monoclinic KLuV4O12 in C2/c, No. 15 by ML-hybrid DFT (HSE06) => bandgap calculated with spin–orbit coupling (SOC) 4.31 eV
monoclinic ZrFe40Sn7 in Cm, No. 8 by ML-DFT (r2SCAN) => modulus of the electron spin polarization P(EF) 38.6 %
orthorhombic SrCuSb3S7 in Pnma, No. 62 by ML-DFT (r2SCAN) => B/G ratio 1.76
rhombohedral Sr3CdPdO6 in R-3c, No. 167 by ML-r²SCAN+SOC => spin-splitting strength α in the conduction band 0.0000 eV Å